A fitted model's guesses

| formula | symmetry | system | functional | remark | result |
|---|---|---|---|---|---|
| Ni$_{9}$Sn$_{3}$Pr$_{2}$P$_{7}$ | P-6 | - | ML-r²SCAN | 4f levels left out | estimated bandgap 0.00 eV |
| amorphous Al$_{0.88}$Sc$_{0.12}$O$_{0.83}$N$_{0.45}$ | - | - | ML-r²SCAN+rVV10 | a learned potential made the glass | density ρ 3.18 g/cm3 |
| GeBrF | Pnma | - | ML-r²SCAN+rVV10 | - | bulk modulus K 16.5 GPa |
| Al0.375Ga0.625As0.375P0.625/GaP on GaAs0.875P0.125(110) | - | - | ML-HSE06 + spin-orbit coupling | this method failed a lab check | barrier height for holes going from Al$_{0.375}$Ga$_{0.625}$As$_{0.375}$P$_{0.625}$ to GaP -0.07 eV |
| ordered Ba$_{0.2}$Ca$_{0.8}$ | R-3m | pair of Ca_Ba and Ba_Ca antisite defects, charge: 0 | ML-r²SCAN | - | close anti-site pair energy -0.09 eV |
| amorphous P$_{0.7}$Pr$_{0.3}$O$_{2.2}$ in contact with 1L-MoS$_{2}$ | - | - | ML-r²SCAN with hybrid band edges | a learned potential made the glass; this method failed a lab check; 4f levels left out | conduction band discontinuity (P$_{0.7}$Pr$_{0.3}$O$_{2.2}$ minus MoS$_{2}$) 3.36 eV |
| Tl(0001) deposited on RuB$_{2}$(110) (ruthenium diboride type) | - | - | ML-r²SCAN+rVV10 | this method failed a lab check | ideal work of separation 1.60 J/m^2 |
| RuCrNbTa | P4mm | (210) slab | ML-r²SCAN | - | WF 3.95 eV |
| C$_{4}$H$_{6}$N$_{2}$O | Fdd2 | - | ML-r²SCAN | without LO-TO splitting | highest phonon wavenumber at q = 0 (without LO–TO splitting) 3262 cm^-1 |
| chalcopyrite BeGeP$_{2}$ | - | C$_{\mathrm{P}}$ | ML-r²SCAN with HSE06 band edges | further charges may be stable | transition level ε(+1/0) measured from the VBM 0.01 eV |
| Ta4Al3Cr2Fe3 | P-1 | - | ML-r²SCAN | - | E$_{f}$ -0.15 eV per atom |
| Sn$_{3}$NiSr$_{2}$ | Fmmm | - | ML-r²SCAN | - | shear elastic modulus 28.3 GPa |
| InMgLi | Cmcm | (010) slab | ML-r²SCAN | - | γ$_{surf}$ 0.62 J/m^2 |
| amorphous ZnO–Ga$_{2}$O$_{3}$–SiO$_{2}$–In$_{2}$O$_{3}$ (49.7 mol% ZnO, 17.2 mol% Ga$_{2}$O$_{3}$, 22.9 mol% SiO$_{2}$, 10.2 mol% In$_{2}$O$_{3}$) | - | - | ML-r²SCAN+rVV10 | a learned potential made the glass | density ρ 5.02 g/cm3 |
| NbAl$_{4}$O$_{8}$ | C2/m | (010) slab, from the bulk band edges | ML-r²SCAN | - | ionization energy 4.19 eV |
| β-Al0.75Ga1.25O3/β-Al1.25In0.25Ga0.5O3 on β-Al0.25Ga1.75O3(−201) | - | - | an ML model of a dielectric-dependent hybrid + spin-orbit coupling | this method failed a lab check | barrier height for holes going from β-Al$_{0.75}$Ga$_{1.25}$O$_{3}$ to β-Al$_{1.25}$In$_{0.25}$Ga$_{0.5}$O$_{3}$ -0.01 eV |
| Ga$_{2}$MgO$_{4}$ | Imma | (110) slab | an ML model of the study of adsorption in HSE06+D4 (starting from r²SCAN's structures) | - | N* adsorption energy ΔE$_{ads}$ (hybrid DFT, HSE06+D4) 2.78 eV |
| RbSe | C2/m | (001) slab, from the bulk band edges | ML-HSE | - | ionization energy 3.39 eV |
| V$_{6}$Ti$_{2}$Sr$_{9}$O$_{26}$ | I4/mmm | - | ML-revTPSS | - | E$_{f}$ -3.01 eV per atom |
| CaLa2Ni15 | P6/mmm | - | ML-r²SCAN | - | E$_{f}$ -0.17 eV per atom |
| ScCrMn | Imma | (101) surface | ML-r²SCAN | - | WF 3.02 eV |
| EuNaCl$_{4}$ | C2 | for T = 300 K | ML-r²SCAN+rVV10 | - | lattice thermal conductivity without isotope scattering 0.90 W/m·K |
| Cr4Ag4Pt21Au3 | P4/mmm | - | ML-r²SCAN | - | bulk resistivity at room temperature 26.6 uOhm cm |
| In0.3125Ga0.6875As0.375Sb0.625/In0.125Al0.6875Ga0.1875Sb on InP(001) | - | - | ML-HSE06 + spin-orbit coupling | this method failed a lab check | barrier height for holes going from In$_{0.3125}$Ga$_{0.6875}$As$_{0.375}$Sb$_{0.625}$ to In$_{0.125}$Al$_{0.6875}$Ga$_{0.1875}$Sb 0.04 eV |
| ordered Sn$_{0.75}$Ge$_{2.25}$PbS$_{4}$ | P1 | - | ML-r²SCAN+rVV10 | - | E$_{f}$ -0.41 eV per atom |
| Zn$_{4}$Ti$_{9}$Ba | I4/mcm | - | ML-r²SCAN | - | bulk resistivity at room temperature 142 uOhm cm |
| Mg2AgBi4 | R3m | - | ML-r²SCAN | - | E$_{f}$ -0.05 eV per atom |
| Ni$_{3}$B$_{7}$O$_{13}$Cl | R-3c | - | ML-r²SCAN+U | - | estimated bandgap 3.80 eV |
| InAgSeS | Cc | N$_{\mathrm{Se}}$ | ML-r²SCAN+rVV10 with HSE06 band edges | further charges may be stable | acceptor ionization energy (0/-1) 0.46 eV |
| amorphous Al$_{2}$O$_{3}$–P$_{2}$O$_{5}$ (62 mol% Al$_{2}$O$_{3}$, 38 mol% P$_{2}$O$_{5}$) | - | - | ML-r²SCAN+rVV10 | a learned potential made the glass | density ρ 2.72 g/cm3 |
| Fe2TiO5 | C2/m | (001) surface | ML-r²SCAN+U+rVV10 | - | ionization energy 6.62 eV |
| ZnRh$_{2}$Ta | I4/mmm | - | ML-r²SCAN | - | bulk modulus K 240 GPa |